Compound	Symmetry	Method	ε(0)
triclinic RaCaLaCrCu2Se6	P1, no. 1	ML-r²SCAN	19
triclinic MgNi2SnO4	P-1, no. 2	ML-r2SCAN+U and HSE06	17
monoclinic CdCr2O7	P2_1, no. 4	ML-r²SCAN	6.5
rhombohedral Ba7Hf(BO3)6	R-3, no. 148	ML-r²SCAN	12